Predictions of a model fitted to DFT for possibly hypothetical materials (not calculations):

- LaMg3In6(0 0 1) [#59]: ML-r²SCAN workfunction 3.85 eV
- Sc10Bi2As5Ir3 [F-43m], (110) surface: ML-r²SCAN workfunction 3.74 eV
- Ir2RuGa [Fm-3m], (110) surface: ML-r²SCAN workfunction 5.08 eV
- TaHf2B4(1 0 3) [#71]: ML-r²SCAN workfunction 4.10 eV
- Nb5C6(11-22) [#193]: ML-r²SCAN workfunction 3.95 eV
- In5Al3(1 0 0) [#140]: ML-r²SCAN workfunction 4.05 eV
- Ta2Nb3O12(1 2 1) [#60]: ML-r2SCAN+rVV10 workfunction 4.43 eV
- ZrCuZn5(1 0 0) [#11]: ML-r²SCAN workfunction 4.32 eV
- Ta3MoN2(1 1 0) [#99]: ML-r²SCAN workfunction 4.06 eV
- Si2AlN(0001) [#187]: ML-r²SCAN workfunction 4.45 eV
- V2NiAs(1 0 0) [#11]: ML-r²SCAN workfunction 4.31 eV
- Rb2Y2S3(0001) [#187]: ML-r2SCAN+rVV10 workfunction 2.78 eV
- La2O [R-3m], (0001) surface: ML-r²SCAN workfunction 3.25 eV
- Sc5NbZn4(1 1 0) [#123]: ML-r²SCAN workfunction 3.83 eV
- RhCu3Al4(2 2 1) [#65]: ML-r²SCAN workfunction 4.69 eV
- MnCrN2(0001) [#194]: ML-r²SCAN workfunction 3.61 eV